triclinic C24H28Br4O4 (space group P-1) was studied in ML-r²SCAN+rVV10, where its ΔEf equals -0.16 eV atom⁻¹.